Surrogate-model predictions

According to ML-estimated HSE06, C on O's site next to F on O's site in hexagonal La2O3 (remark: shallow levels aren't counted) has a thermodynamic +7/+5 level above the valence band of 2.33 eV.

According to ML-predicted HSE06, the first-neighbour pair formed by Nb at a site normally held by Zr and the Co_i defect in monoclinic ZrO2 (remark: shallow levels aren't counted) has a thermodynamic charge transition level (+3/+2) from the valence band of 2.41 eV.

According to ML-estimated HSE06, a vacancy on the Ge sublattice and a vacancy left by a missing Ge atom side by side in α-quartz GeO2 (remark: shallow levels aren't counted) has an energy of the 0/-1 transition above the valence band top of 3.47 eV.

According to estimated HSE06, a single Si atom replacing Al paired with one Fe atom in place of a host Al atom at nearest-neighbour distance in 2H-AlN (remark: shallow levels aren't counted) has a +1/0 level, VBM-referenced of 2.74 eV.

At the estimated HSE06 level, a single Na interstitial next to Sr substituting for Hf in Hf0.5Zr0.5O2 in hafnia's polar orthorhombic form, with Hf and Zr in alternate (001) planes (remark: shallow levels aren't counted) shows an energy of the -1/-3 transition above the valence band top of 5.45 eV.

At the ML-predicted HSE06 level, one Sn atom in place of a host Ga atom next to substitutional Mg on the In site in InGaZnO4 in P2/m (an ordered alloy) (remark: shallow levels aren't counted) shows a location of ε(+1/0) above the valence band edge of 0.16 eV.

At the estimated HSE06 level, Nb at a site normally held by Si immediately neighbouring a vacancy left by a missing Si atom in 4H-SiC in P63mc (remark: shallow levels aren't counted) shows a -2/-3 charge-state transition energy above the VBM of 2.83 eV.

At the estimated HSE06 level, Zn on B's site next to interstitial C in bulk hexagonal BN (remark: shallow levels aren't counted) shows a transition level for 0/-1 relative to the VBM of 3.14 eV.

At the ML-HSE06 level, substitutional copper on the hafnium sublattice paired with a Si_Hf substitution in m-HfO2 (remark: shallow levels aren't counted) shows a transition level above valence band (0/-1) of 0.99 eV.

At the ML-estimated HSE06 level, a Mg_Al substitution paired with a manganese interstitial in α-Al2O3 (remark: shallow levels aren't counted) shows a E(-1/-2) − E_VBM of 7.65 eV.

According to ML-HSE06, the Cr interstitial complexed with the vanadium interstitial in Si (silicon) (remark: shallow levels aren't counted) has a (+/2+) charge transition level above the VBM of 0.28 eV.

According to surrogate HSE06, the Cr_Si-F_Si pair in zinc-blende SiGe in F-43m (an ordered alloy) (remark: shallow levels aren't counted) has a transition level above valence band (+1/0) of 0.58 eV.

At the ML-predicted HSE06 level, one As atom in place of a host S atom paired with Ca on the Zn sublattice at nearest-neighbour distance in sphalerite (ZnS) (remark: shallow levels aren't counted) shows a E(0/-1) − E_VBM of 1.15 eV.

According to surrogate HSE06, a complex of one N atom in place of a host O atom and the Be-on-Si substitution at nearest-neighbour separation in α-quartz SiO2 in P3221 (remark: shallow levels aren't counted) has an energy of the -1/-2 transition above the valence band top of 4.77 eV.

At the estimated HSE06 level, the nearest-neighbour configuration of a single Ta atom replacing Sn and C substituting for O in tetragonal rutile SnO2 (remark: shallow levels aren't counted) shows a ε(+7/+5) − E_V of 0.85 eV.

At the ML-HSE06 level, a single W atom replacing In immediately neighbouring the Te_P substitutional defect in cubic InP in F-43m (remark: shallow levels aren't counted) shows a +1/0 level relative to the VBM of 1.28 eV.